monolayer GaTe supported on W(111) by ML-r2SCAN+rVV10 with HSE06 band edges (remark: this method failed a lab check) → n-type SBH 1.11 eV
monolayer HfSe2 on 1T-TaSe2 by ML-r2SCAN+rVV10 with HSE06 band edges (remark: this method failed a lab check) → n-type SBH 0.32 eV
monolayer ZrSe₂ supported on Nb(110) by ML-r2SCAN+rVV10 with HSE06 band edges (remark: this method failed a lab check) → n-type SBH 0.35 eV
monolayer BiOBr supported on NbC(100) by ML-r2SCAN+rVV10 with HSE06 band edges (remark: this method failed a lab check) → n-type SBH -0.55 eV
monolayer α-In2Se3 (tetrahedral In down) on Pd(110) by ML-r2SCAN+rVV10 with HSE06 band edges (remark: this method failed a lab check) → n-type SBH 0.51 eV
monolayer antimonene supported on Co(10-10) by ML-r2SCAN+rVV10 with HSE06 band edges (remark: this method failed a lab check) → n-type SBH 0.90 eV
monolayer MoSe₂ supported on Nb₂CS₂ by ML-r2SCAN+rVV10 with HSE06 band edges (remark: this method failed a lab check) → n-type SBH 1.64 eV
monolayer HfSe2 on Ta(110) by ML-r2SCAN+rVV10 with HSE06 band edges (remark: this method failed a lab check) → n-type SBH 0.30 eV
monolayer MoTe2 on Sn(101) by ML-r2SCAN+rVV10 with HSE06 band edges (remark: this method failed a lab check) → n-type SBH 0.57 eV
monolayer WSi₂N₄ supported on Ag(111) by ML-r2SCAN+rVV10 with HSE06 band edges (remark: this method failed a lab check) → n-type SBH 0.67 eV
monolayer PtTe₂ supported on NbC(100) by ML-r2SCAN+rVV10 with HSE06 band edges (remark: this method failed a lab check) → n-type SBH 0.50 eV
monolayer HfSe₂ supported on TiS₂ by ML-r2SCAN+rVV10 with HSE06 band edges (remark: this method failed a lab check) → n-type SBH 1.03 eV
monolayer InSe supported on TiTe₂ by ML-r2SCAN+rVV10 with HSE06 band edges (remark: this method failed a lab check) → n-type SBH 0.92 eV
monolayer BiOI supported on NiAl(110) by ML-r2SCAN+rVV10 with HSE06 band edges (remark: this method failed a lab check) → n-type SBH -0.17 eV
monolayer SnSe₂ supported on VN(100) by ML-r2SCAN+rVV10 with HSE06 band edges (remark: this method failed a lab check) → n-type SBH 0.04 eV
monolayer Bi₂Te₃ supported on TaN(110) by ML-r2SCAN+rVV10 with HSE06 band edges (remark: this method failed a lab check) → n-type SBH -0.68 eV
monolayer MoSi₂N₄ supported on Sn(101) by ML-r2SCAN+rVV10 with HSE06 band edges (remark: this method failed a lab check) → n-type SBH 0.44 eV
monolayer GeS supported on Pt(100) by ML-r2SCAN+rVV10 with HSE06 band edges (remark: this method failed a lab check) → n-type SBH 0.97 eV
monolayer α-In₂Se₃ (octahedral In down) supported on As(01-12) by ML-r2SCAN+rVV10 with HSE06 band edges (remark: this method failed a lab check) → n-type SBH -0.33 eV
monolayer PdSe₂ supported on Pt(100) by ML-r2SCAN+rVV10 with HSE06 band edges (remark: this method failed a lab check) → n-type SBH 0.96 eV
monolayer SnS₂ supported on Nb(110) by ML-r2SCAN+rVV10 with HSE06 band edges (remark: this method failed a lab check) → n-type SBH 1.06 eV
monolayer BiOI on TaS2 by ML-r2SCAN+rVV10 with HSE06 band edges (remark: this method failed a lab check) → n-type SBH 1.22 eV
monolayer ZrS₃ supported on VTe₂ by ML-r2SCAN+rVV10 with HSE06 band edges (remark: this method failed a lab check) → n-type SBH 0.27 eV
monolayer TiS₃ supported on Ir(111) by ML-r2SCAN+rVV10 with HSE06 band edges (remark: this method failed a lab check) → n-type SBH 0.16 eV
monolayer PtTe₂ supported on Pb(110) by ML-r2SCAN+rVV10 with HSE06 band edges (remark: this method failed a lab check) → n-type SBH 0.63 eV
monolayer α-In₂Se₃ (tetrahedral In down) supported on NiSi₂(110) by ML-r2SCAN+rVV10 with HSE06 band edges (remark: this method failed a lab check) → n-type SBH 0.57 eV
monolayer MoSe₂ supported on NbC(100) by ML-r2SCAN+rVV10 with HSE06 band edges (remark: this method failed a lab check) → n-type SBH 0.30 eV
monolayer SnS supported on Pt₃Sn(111) by ML-r2SCAN+rVV10 with HSE06 band edges (remark: this method failed a lab check) → n-type SBH 1.07 eV
monolayer BiOBr supported on PtTe₂ by ML-r2SCAN+rVV10 with HSE06 band edges (remark: this method failed a lab check) → n-type SBH -0.28 eV
monolayer α-In₂Se₃ (octahedral In down) supported on Bi(01-12) by ML-r2SCAN+rVV10 with HSE06 band edges (remark: this method failed a lab check) → n-type SBH -0.43 eV
monolayer PtS2 on Td-MoTe2 by ML-r2SCAN+rVV10 with HSE06 band edges (remark: this method failed a lab check) → n-type SBH 0.71 eV
monolayer arsenene supported on PtTe by ML-r2SCAN+rVV10 with HSE06 band edges (remark: this method failed a lab check) → n-type SBH 1.10 eV